orthorhombic HfVGe$_{2}$B (space group Cmcm) was studied in ML-r2SCAN, where its interband ε2 (3 eV) equals 18.0. Within ML-r2SCAN, F2Au3GaGe4 (space group P-4m2) is found to have an interband ε2 (3 eV) of 12.9.